According to ML-r²SCAN, ScSnF$_{7}$ (P2$_{1}$/c) (at 300 K) has an isotopically pure lattice thermal conductivity of 2.81 W/m-K.

According to ML-r²SCAN+rVV10, AgPdAuSiSe$_{4}$ (Iba2) (at 300 K) has an isotopically pure lattice thermal conductivity of 0.60 W/m-K.

According to ML-r²SCAN+U, technetium(IV) oxide (C2/m) (at 300 K) has an isotopically pure lattice thermal conductivity of 39 W/m-K.

At the ML-r²SCAN+rVV10 level, Sc$_{3}$PS$_{3}$ (Cm) (at 300 K) shows an isotopically pure lattice thermal conductivity of 7.4 W/m-K.

At the ML-r²SCAN+rVV10 level, ZnCu3Ge2Te2O6 (I-4) (temperature: 300) shows a lattice contribution to the thermal conductivity at room temperature (directional average, single isotope per element, r2SCAN + BTE) of 2.56 W/m-K.

At the ML-r²SCAN level, NiGa$_{32}$As$_{32}$ (R3m) (at 300 K) shows an isotopically pure lattice thermal conductivity of 23.8 W/m-K.

At the ML-r²SCAN level, C$_{3}$H$_{12}$Ga$_{2}$N$_{2}$Se$_{7}$ (P2$_{1}$) (at 300 K) shows an isotopically pure lattice thermal conductivity of 1.08 W/m-K.

According to ML-r²SCAN, BaAu$_{2}$SnTe$_{4}$ (C222$_{1}$) (temperature: 300) has a lattice contribution to the thermal conductivity at room temperature (directional average, single isotope per element, r2SCAN + BTE) of 0.49 W/m-K.

According to ML-r²SCAN, Sr2CuCdScTe4 (C2/m) has a lattice contribution to the thermal conductivity at room temperature (directional average, single isotope per element, r2SCAN + BTE) of 0.89 W/m-K.

At the ML-r²SCAN+U level, NiAl2O5 (P-1) (at 300 K) shows an isotopically pure lattice thermal conductivity of 27.5 W/m-K.

At the ML-r²SCAN+rVV10 level, Li$_{3}$AlAs$_{2}$ (Pbca) (temperature: 300) shows a lattice contribution to the thermal conductivity at room temperature (directional average, single isotope per element, r2SCAN + BTE) of 2.58 W/m-K.

At the ML-r²SCAN level, trilithium niobate (Pmn2$_{1}$) (at 300 K) shows an isotopically pure lattice thermal conductivity of 12.4 W/m-K.

According to ML-r²SCAN, LaAsO$_{3}$ (P2$_{1}$/m) (at 300 K) has an isotopically pure lattice thermal conductivity of 2.45 W/m-K.

At the ML-r²SCAN level, Gd$_{8}$Lu$_{7}$VO$_{24}$ (P-1) (temperature: 300) shows a lattice contribution to the thermal conductivity at room temperature (directional average, single isotope per element, r2SCAN + BTE) of 3.9 W/m-K.

According to ML-r²SCAN+rVV10, LiSr$_{2}$AsSe (P6$_{3}$/mmc) (at 300 K) has an isotopically pure lattice thermal conductivity of 4.1 W/m-K.

According to ML-r²SCAN, BiOsO$_{4}$ (P-1) (temperature: 300) has a lattice contribution to the thermal conductivity at room temperature (directional average, single isotope per element, r2SCAN + BTE) of 2.98 W/m-K.

According to ML-r²SCAN, Na$_{2}$ZnTiO$_{4}$ (Pc) has a lattice contribution to the thermal conductivity at room temperature (directional average, single isotope per element, r2SCAN + BTE) of 6.2 W/m-K.

According to ML-r²SCAN+rVV10, Cs$_{3}$BaI$_{5}$ (Cm) (at 300 K) has an isotopically pure lattice thermal conductivity of 0.285 W/m-K.

According to ML-r²SCAN+rVV10, CdBeSeS (R3m) (temperature: 300) has a lattice contribution to the thermal conductivity at room temperature (directional average, single isotope per element, r2SCAN + BTE) of 11.9 W/m-K.

At the ML-r²SCAN level, Sr5Si2N6 (C2/c) shows a lattice contribution to the thermal conductivity at room temperature (directional average, single isotope per element, r2SCAN + BTE) of 1.67 W/m-K.

At the ML-r²SCAN level, AgHoS$_{2}$ (R-3m) (at 300 K) shows an isotopically pure lattice thermal conductivity of 1.54 W/m-K.

At the ML-r²SCAN level, PaFe4P12 (Im-3) (at 300 K) shows an isotopically pure lattice thermal conductivity of 20.2 W/m-K.

At the ML-r²SCAN level, Nb$_{2}$BiSbO$_{10}$ (P2$_{1}$/c) (at 300 K) shows an isotopically pure lattice thermal conductivity of 6.4 W/m-K.

According to ML-r²SCAN+rVV10, KHoCdTe$_{3}$ (Cmcm) has a lattice contribution to the thermal conductivity at room temperature (directional average, single isotope per element, r2SCAN + BTE) of 1.01 W/m-K.